Estimates for ideal, clean interfaces

film of monoclinic ZnV2O6(10-1) on triclinic Te3SeO8(001) by ML-estimated r²SCAN+rVV10 -> work of separation 0.41 J/m²
film of P-AuBr(001) on cubic AgBr(100) by ML-estimated r²SCAN+rVV10 -> work of separation 0.36 J/m²